Estimates, from a fitted model

# ML-estimated formation energy [eV/atom]
EuAl0.41Ni4.59, -0.27
BaV3O6.94Te0.06, -2.72
LaSb3, -0.75
NiMo2, -0.04
MoO9, -0.57
Bi2Se2IBr, -0.44
HfAl2O5 [C2/c], -3.58
PrNaCl4 [P-6], -2.53